Compound; Symmetry; Functional; Static dielectric constant
BaHfFeMoO9; No. 149; ML-r2SCAN+U and HSE06; 18.4
spinel ZnCr2Se4; -; ML-r2SCAN and PBEsol+U; 13.7
NpSbBr6; No. 5; ML-r2SCAN+rVV10 and PBEsol+U; 11.0
ZnMgCrNbO6; No. 7; ML-r2SCAN+U and HSE06; 24.2
bismuth silver oxide (BiAgO2); No. 15; ML-r²SCAN; 15.4
S4H8MnN2O6; C2/c; ML-r2SCAN+U+rVV10 and HSE06; 5.60
MgSnP2; I-42d; ML-r2SCANh; 10.2
calcium strontium oxide (Ca2SrO3); No. 164; ML-r²SCAN; 14.9
sodium palladium fluoride (Na2PdF4); No. 14; ML-r²SCAN; 5.19
C6H12Li2O12Po2; No. 2; ML-r2SCAN and r2SCAN+rVV10; 6.29
Na2FeBr4; Cmmm; ML-HSEsol; 6.52
Sr2SnO2Se2; No. 12; ML-r²SCAN; 15.1
Ra3Co2H12; P-3m1; ML-r²SCAN; 10.8
sodium thallium cadmium oxide (NaTlCd2O4); No. 139; ML-r²SCAN; 21.5
indium bismuth oxide (InBi3O6); No. 5; ML-r2SCANh; 30.4
C14H20O3S; No. 2; ML-r²SCAN; 3.64
La3NiInS7; P63; ML-r2SCAN and r2SCAN+rVV10; 16.7
potassium aluminum fluoride (KAlF4); No. 123; ML-r²SCAN; 5.75
magnesium titanium oxide (Mg2Ti3O8); No. 159; ML-r2SCANh; 30.2
K2SiF6; No. 186; ML-r²SCAN; 5.39
Cs2UB2O7; C2/c; ML-r²SCAN; 7.8
Sr3Fe3TaHf2O14; No. 1; ML-r2SCAN+U, with HSE06's ε∞; 25.2
Sr15Mg15Ti4NiO40; No. 11; ML-r2SCAN+U and HSE06; 20.8
LaNdLu3Al3O12; No. 47; ML-PBEsol+U; 25.0
samarium lutetium aluminum oxide (SmLu2AlO6); No. 62; ML-r²SCAN; 19.4
AlGeBO5; No. 58; ML-r²SCAN; 8.1
palladium hafnium oxide (PdHf15O32); No. 5; ML-r²SCAN; 20.9
TaO(PO4); No. 33; ML-r²SCAN; 16.5
mercury strontium telluride (HgSrTe2); No. 6; ML-r2SCAN and r2SCAN+rVV10; 16.0
Ca2Zn2GeRu2O9; No. 2; ML-HSEsol; 12.5
NdMgTeF3; No. 2; ML-r²SCAN; 14.2
FeTi4Si2TaO16; No. 12; ML-r2SCAN+U, with PBEsol+U's ε∞; 43.1